Estimates for ideal, clean interfaces

ML-estimated r2SCAN+rVV10 gives the VN(100) (Fm-3m)/Na2PtO2(010) (Immm) interface (remark: this method failed a lab check: work of separation) an ideal work of separation of 0.98 J/m^2.

ML-estimated r2SCAN+rVV10 gives Fm-3m Ni(100) on Pnma BaCl2(100) (remark: this method failed a lab check: work of separation) an ideal work of separation of 0.78 J/m^2.

ML-estimated r2SCAN+rVV10 gives the Bi2Al4O9(010) (Pbam)/KH(110) (Fm-3m) interface an ideal work of separation of 0.64 J/m^2.

ML-estimated r2SCAN+rVV10 gives P4/nmm Ba2OTe(001) on I4/mmm Rb2CaH4(001) an ideal work of separation of 0.2 J/m^2.

ML-estimated r2SCAN+rVV10 gives the Ti(0001) (P6_3/mmc)/LaNi2(100) (Fd-3m) interface an ideal work of separation of 3.65 J/m^2.

ML-estimated r2SCAN+rVV10 predicts that the IrO2(100) (P4_2/mnm)/Ru2Si(001) (Pnma) interface has an ideal work of separation of 3.27 J/m^2.

ML-estimated r2SCAN+rVV10 gives the TaB2(10-12) (P6/mmm)/CaHI(001) (P4/nmm) interface (remark: this method failed a lab check: work of separation) an ideal work of separation of 0.51 J/m^2.

ML-estimated r2SCAN+rVV10 gives P2/c InTaO4(010) on Fm-3m ZrO2(110) an ideal work of separation of 1.77 J/m^2.

ML-estimated r2SCAN+rVV10 gives AgMg(110) deposited on Ca-terminated CaSnO3(010) (remark: this method failed a lab check: a work of adhesion's change between two substrates) an ideal work of separation of 1.08 J/m^2.

ML-estimated r2SCAN+rVV10 predicts that the Nb(110) (Im-3m)/LaNbO4(010) (C2/c) interface (remark: this method failed a lab check: work of separation) has an ideal work of separation of 1.53 J/m^2.